Compound  Symmetry  Case  Method  Remark  Result
Ru₃Au/amorphous HfO₂  -  -  ML-r²SCAN  a learned potential made the glass  work of separation with slabs frozen at the interface geometry 1.2 J/m^2
Hf₅Si₃/O-terminated diamond(100) interface  -  -  ML-r2SCAN with HSE06 band edges  this method failed a lab check  φ_Bn 2.9 eV
TiTa₂W₅Hg  P4/nmm  -  ML-r²SCAN  -  estimated bandgap energy 0.0 eV
Hf5Si3 on Si(001), with segregated Zn  -  -  ML-r²SCAN  -  energy per unit interface area 1.0 J/m^2
Ga₂PtCuAl₄Si₂  I4/mmm  -  ML-r²SCAN  -  ΔE_f -0.3 eV per atom
Au₂Ga/AlGaN₂(000-1) interface  -  -  ML-r2SCAN with HSE06 band edges  this method failed a lab check  φ_Bn 2.2 eV
glassy SiO₂–Sc₂O₃–TiO₂ (85.9 mol% SiO₂, 8.7 mol% Sc₂O₃, 5.4 mol% TiO₂)  -  -  ML-r²SCAN  a learned potential made the glass  formation energy per atom -3.0 eV per atom
Au(001) on SrMoO4(112) (scheelite structure)  -  -  ML-r2SCAN+rVV10 with HSE06 band edges  -  φ_Bn 1.7 eV
ZrTiSi  P4/nmm  Zr and Si on each other's sites, charge: 0  ML-r²SCAN  -  total energy change on exchanging the positions of two nearby atoms 4.3 eV
Pt(110)/InSe monolayer  -  -  ML-r2SCAN+rVV10 with HSE06 band edges  this method failed a lab check  φ_Bn 0.6 eV
glassy Ga₁₉In₁₈Te₆₃ (at.%)  -  -  ML-r2SCAN+rVV10  a learned potential made the glass  Young's modulus of elasticity 27 GPa
Sc8Ni2Ru  C2/m  -  ML-r²SCAN  -  Drude plasma frequency 1.8 eV
Cu₆PdAl₃  P2₁/m  Al and Pd on each other's sites, charge: 0  ML-r²SCAN  -  total energy change on exchanging the positions of two nearby atoms 0.3 eV
V in the Pt matrix (T = 400 K)  -  -  ML-r²SCAN  -  segregation free energy at grain boundaries (ΔF_seg) 0.0 eV
In0.1875Al0.8125P/MgS0.75Te0.25 on InP(001)  -  -  ML-HSE06 + spin-orbit coupling  this method failed a lab check  barrier height for holes going from the first layer to the second layer 0.7 eV
BiCa₂AlO₆  P2₁  -  ML-r²SCAN  -  effective mass of holes 4 m_e